{"formula": "FeAsSe3 homobilayer", "xc": "ML-r2SCAN+rVV10", "remark": "this method failed a lab check", "work of separation [J/m²]": 0.306}
{"formula": "V2CuS4 homobilayer", "xc": "ML-r2SCAN+rVV10", "remark": "this method failed a lab check", "work of separation [J/m²]": 0.423}
{"formula": "SnF4 homobilayer", "xc": "ML-r2SCAN+rVV10", "remark": "this method failed a lab check", "work of separation [J/m²]": 0.472}
{"formula": "PdTeSe homobilayer", "xc": "ML-r2SCAN+rVV10", "remark": "this method failed a lab check", "work of separation [J/m²]": 0.597}
{"formula": "TaOsTe4 homobilayer", "xc": "ML-r2SCAN+rVV10", "remark": "this method failed a lab check", "work of separation [J/m²]": 0.364}
{"formula": "MgB2Se6 homobilayer", "xc": "ML-r2SCAN+rVV10", "remark": "this method failed a lab check", "work of separation [J/m²]": 0.264}
{"formula": "bilayer Zr2BiTe2", "xc": "ML-r2SCAN+rVV10", "remark": "this method failed a lab check", "work of separation [J/m²]": 0.375}
{"formula": "BiSe3 homobilayer", "xc": "ML-r2SCAN+rVV10", "remark": "this method failed a lab check", "work of separation [J/m²]": 0.335}
{"formula": "Mg2Au2Se5 homobilayer", "xc": "ML-r2SCAN+rVV10", "remark": "this method failed a lab check", "work of separation [J/m²]": 0.304}
{"formula": "NbRhSe4 homobilayer", "xc": "ML-r2SCAN+rVV10", "remark": "this method failed a lab check", "work of separation [J/m²]": 0.354}
{"formula": "Ta2GeBr4 homobilayer", "xc": "ML-r2SCAN+rVV10", "remark": "this method failed a lab check", "work of separation [J/m²]": 0.253}
{"formula": "FeO(OH) homobilayer", "xc": "ML-r2SCAN+rVV10", "remark": "this method failed a lab check", "work of separation [J/m²]": 0.912}
{"formula": "Ta2Te homobilayer", "xc": "ML-r2SCAN+rVV10", "remark": "this method failed a lab check", "work of separation [J/m²]": 0.524}
{"formula": "PbS2 homobilayer", "xc": "ML-r2SCAN+rVV10", "remark": "this method failed a lab check", "work of separation [J/m²]": 0.324}
{"formula": "Ag2BrF(H2O) homobilayer", "xc": "ML-r2SCAN+rVV10", "remark": "this method failed a lab check", "work of separation [J/m²]": 0.571}
{"formula": "NiGa2Se4 homobilayer", "xc": "ML-r2SCAN+rVV10", "remark": "this method failed a lab check", "work of separation [J/m²]": 0.272}
{"formula": "NbO2I homobilayer", "xc": "ML-r2SCAN+rVV10", "remark": "this method failed a lab check", "work of separation [J/m²]": 0.267}
{"formula": "NbSeTe homobilayer", "xc": "ML-r2SCAN+rVV10", "remark": "this method failed a lab check", "work of separation [J/m²]": 0.395}
{"formula": "CoI2 homobilayer", "xc": "ML-r2SCAN+rVV10", "remark": "this method failed a lab check", "work of separation [J/m²]": 0.217}
{"formula": "bilayer OSb2Te4", "xc": "ML-r2SCAN+rVV10", "remark": "this method failed a lab check", "work of separation [J/m²]": 0.330}
{"formula": "TiSiTe homobilayer", "xc": "ML-r2SCAN+rVV10", "remark": "this method failed a lab check", "work of separation [J/m²]": 0.459}
{"formula": "ZnWO3(H2O) homobilayer", "xc": "ML-r2SCAN+rVV10", "remark": "this method failed a lab check", "work of separation [J/m²]": 0.710}
{"formula": "VS3 homobilayer", "xc": "ML-r2SCAN+rVV10", "remark": "this method failed a lab check", "work of separation [J/m²]": 0.343}
{"formula": "MgCu3I2(OH)6 homobilayer", "xc": "ML-r2SCAN+rVV10", "remark": "this method failed a lab check", "work of separation [J/m²]": 0.618}
{"formula": "MoNCl3 homobilayer", "xc": "ML-r2SCAN+rVV10", "remark": "this method failed a lab check", "work of separation [J/m²]": 0.161}
{"formula": "InBr3 homobilayer", "xc": "ML-r2SCAN+rVV10", "remark": "this method failed a lab check", "work of separation [J/m²]": 0.176}
{"formula": "YCBr homobilayer", "xc": "ML-r2SCAN+rVV10", "remark": "this method failed a lab check", "work of separation [J/m²]": 0.226}
{"formula": "V2Se3 homobilayer", "xc": "ML-r2SCAN+rVV10", "remark": "this method failed a lab check", "work of separation [J/m²]": 0.344}
{"formula": "bilayer ZrTiS4", "xc": "ML-r2SCAN+rVV10", "remark": "this method failed a lab check", "work of separation [J/m²]": 0.296}
{"formula": "bilayer CaRh2N2H10", "xc": "ML-r2SCAN+rVV10", "remark": "this method failed a lab check", "work of separation [J/m²]": 0.459}
{"formula": "MnBr2 homobilayer", "xc": "ML-r2SCAN+rVV10", "remark": "this method failed a lab check", "work of separation [J/m²]": 0.195}
{"formula": "Ca3Cu2O4I2 homobilayer", "xc": "ML-r2SCAN+rVV10", "remark": "this method failed a lab check", "work of separation [J/m²]": 0.284}